A fitted model's guesses for real and hypothetical materials

| Compound | Functional | Interface energy [J/m²] |
|---|---|---|
| Y3Au2 on diamond(100) | ML-r2SCAN | 3.0 |
| HfB2 on ZnTe(110) | ML-r2SCAN | 2.0 |
| ScPd on diamond(100) | ML-r2SCAN | 2.9 |
| AuCu3 on N-terminated diamond(001) | ML-r2SCAN | 3.9 |
| Sc3CoC4 on SiGe(001) | ML-r2SCAN | 0.2 |
| LuSi on ZnSe(001) | ML-r2SCAN | -0.8 |
| Zr2Ga on InGaP2(110) | ML-r2SCAN | -0.5 |
| FeB4 on AlGaN2(0001) | ML-r2SCAN | 1.7 |
| Pt2Si on AlAs(110) | ML-r2SCAN | 0.7 |
| ScSi on diamond(100) | ML-r2SCAN | 3.3 |
| TaCr2 on ZnTe(110) | ML-r2SCAN | 1.4 |
| ScNi on Cd2SeTe(001) | ML-r2SCAN | -0.6 |
| Pt2Si on GaAs(110) | ML-r2SCAN | 0.8 |
| TiIr3 on GaSb(001) | ML-r2SCAN | 0.9 |
| Er3Si5 on AlAs(110) | ML-r2SCAN | 0.1 |
| Ni2In3 on c-BN(110) | ML-r2SCAN | 3.8 |